At the ML-r²SCAN+D3 level, amorphous Sb44As17Se39 (remark: a learned potential made the glass) shows a ΔE_form of -0.1 eV atom⁻¹.
At the ML-r2SCAN level, orthorhombic Y₂Ba₃O₆ (Pbam) shows an effective hole mass of 2.6 m_e.
At the ML-r²SCAN+rVV10 with HSE06 band edges level, As₂O₅(101) contacted by Sn(100) (remark: this method failed a lab check) shows a Schottky barrier height for electrons of 0.4 eV.
According to ML-r²SCAN+rVV10 with HSE06 band edges, a film of AlGaN₂(100) [wurtzite (11-20)] on SrBi₂O₄(100) has a valence band step from SrBi₂O₄ to AlGaN₂ of 0.8 eV.
According to ML-HSE06, monoclinic TaOBr₃ (tantalum oxytribromide) (P2₁/m) has an electronic contribution to the dielectric constant of 4.1.
According to ML-r²SCAN+rVV10, hexagonal BiPd₂(0001) surface (P6₃/mmc) has a γ_surf of 1.1 J m⁻².
At the ML-HSE06 level, the point defect Ti_Si in tetragonal Zn₂GeSiP₄ (I4̄) (remark: further charges may be stable) shows an acceptor level (0/-) above E_v of 1.3 eV.
At the ML-r2SCAN level, monoclinic ErNd₃RbPS₅ (Pm) shows a formation energy per atom of -2.2 eV atom⁻¹.